Machine-learning estimates, not calculations

Calculations on TeO<sub>2</sub>(100) covered by Ni<sub>3</sub>Si(100) with ML-r2SCAN+rVV10 (remark: this method failed a lab check: work of separation) yield a work of separation of 1.6 J/m².

Calculations on ScNbO<sub>4</sub>(110) covered by SrMg(111) with ML-r2SCAN+rVV10 (remark: this method failed a lab check: work of separation) yield a work of separation of 1.4 J/m².

With ML-r2SCAN+rVV10, we obtain for HgCdTe<sub>2</sub>(001) [zincblende (100)] covered by HfN(100) (remark: this method failed a lab check: work of separation) a work of separation of 1.3 J/m².

Calculations on Fd-3m LuRh2(110) on Pm-3m LiTl(110) with ML-r2SCAN+rVV10 yield a work of separation of 2.5 J/m².

Calculations on P6/mmm TaB2(10-12) on R-3m RbLuSe2(0001) with ML-r2SCAN+rVV10 (remark: this method failed a lab check: work of separation) yield a work of separation of 0.5 J/m².

With ML-r2SCAN+rVV10, we obtain for RuAl(110) on Ta2Si(112) (CuAl2 structure) (remark: this method has passed no lab check, and failed one on pairs that react) a work of separation of 4.2 J/m².

With ML-r2SCAN+rVV10, we obtain for a Ca(111)/LaGaO<sub>3</sub>(010) stack (remark: this method failed a lab check: a work of adhesion's change between two substrates) a work of separation of 3.3 J/m².

With ML-r2SCAN+rVV10, we obtain for Fm-3m SrS(100) on Immm Na2PtO2(010) a work of separation of 0.7 J/m².

Calculations on a CuZn(110)/KCl(001) stack with ML-r2SCAN+rVV10 (remark: this method failed a lab check: a work of adhesion's change between two substrates) yield a work of separation of 0.3 J/m².

With ML-r2SCAN+rVV10, we obtain for Ge<sub>4</sub>As<sub>2</sub>Te<sub>7</sub>(0001) covered by InP(110) a work of separation of 0.3 J/m².

Calculations on ZrSi(010) covered by Au(100) with ML-r2SCAN+rVV10 yield a work of separation of 2.9 J/m².

Calculations on CaGa<sub>4</sub>O<sub>7</sub>(110) covered by PrB<sub>6</sub>(111) with ML-r2SCAN+rVV10 (remark: this method failed a lab check: work of separation) yield a work of separation of 1.6 J/m².